Estimates, from a fitted model

Columns: ML-estimated thermal conductivity [W m⁻¹ K⁻¹]; ML-estimated Debye temperature Θ_D [K]; ML-estimated melting point [K]; ML-estimated mean atomic volume [Å³]
C<sub>2</sub>H<sub>6</sub>OTe: 1.5 220 360 11.4
YbTbO<sub>3</sub>: 3.4 400 2600 13.7
GaNaCs<sub>2</sub>F<sub>6</sub>: 1.4 260 1100 17.2
TlSb<sub>3</sub>Te<sub>4</sub>Se: 0.58 160 800 31
Tb<sub>1.01</sub>Ca<sub>3.99</sub>Ge<sub>4</sub>: 3.1 320 1600 25
Nb<sub>2</sub>La<sub>4</sub>O<sub>11</sub>: 2.2 390 2300 15.0
PbSrSe<sub>3</sub>AsF: 0.56 180 920 25
cubic Ti<sub>0.3</sub>V<sub>0.7</sub>N<sub>1.11</sub>O<sub>0.1</sub> (space group Fm-3m): 11 710 2200 9.2